Rough figures, taken from calculations and perturbed at random

crystal  space group  system  theory  remark  result
alpha-quartz SiO2  P3221  boron on the silicon site paired with a fluorine atom at an interstitial site  approximate HSE06  B_Si–F_i(0) can rearrange into a lower defect; B_Si–F_i can rearrange into a lower defect  thermodynamic 0/-1 level above the valence band 4.43 eV
α-Al2O3  R-3c  N_O-H_i complex  approximate HSE06  N_O–H_i(+4) may not be converged; the host may rearrange around N_O–H_i(+4)  +4/+2 ionization level above the VBM 0.6 eV
wurtzite GaN  P63mc  P on N's site next to a vacancy of Ga  approximate HSE06  P_N–v_Ga can rearrange into a lower defect  position of the -1/-2 level above the VBM 2.37 eV
zinc-blende GaAs  -  Si_As-Si_As pair  approximate HSE06  -  location of ε(-1/-2) above the valence band edge 0.54 eV
Hf0.5Zr0.5O2 in hafnia's polar orthorhombic form, with Hf and Zr in alternate (001) planes  -  complex of an Al_Hf substitution and a tungsten atom occupying a hafnium site  approximate HSE06  -  transition level above valence band (0/-1) 3.71 eV
HfSiO4  I41/amd  Al on Si's site next to interstitial H  approximate HSE06  -  E(0/-2) − E_VBM 4.75 eV
alpha-quartz GeO2  P3121  complex of substitutional P on the Ge sublattice and an O vacancy  approximate HSE06  P_Ge–v_O(0) is lower with its parts further apart  0/-1 charge-state transition energy above the VBM 4.36 eV
monoclinic HfO2  -  La substituting for Hf and one Lu atom in place of a host Hf atom on neighbouring sites  approximate HSE06  the host may rearrange around La_Hf–Lu_Hf(0)  transition level above valence band (0/-2) 0.87 eV
β-Ga2O3  -  Be-on-Ga substitution paired with the H_i defect at nearest-neighbour distance  approximate HSE06  -  transition level above valence band (+1/0) 0.56 eV
crystalline InGaZnO4, with Ga and Zn ordered in rows  -  nearest-neighbour configuration of Li substituting for Zn and the Zn vacancy  approximate HSE06  -  thermodynamic -2/-3 level above the valence band 1.83 eV
bixbyite In2O3  -  Ga_In substitution paired with N substituting for O  approximate HSE06  -  transition level for +1/0 relative to the VBM 1.67 eV
monoclinic ZrO2  P21/c  V_Zr defect as a nearest neighbour of one Hf atom in place of a host Zr atom  approximate HSE06  the host may rearrange around Hf_Zr–v_Zr(0); the host may rearrange around Hf_Zr–v_Zr(-1); Hf_Zr–v_Zr can rearrange into a lower defect  thermodynamic charge transition level (0/-1) from the valence band 1.73 eV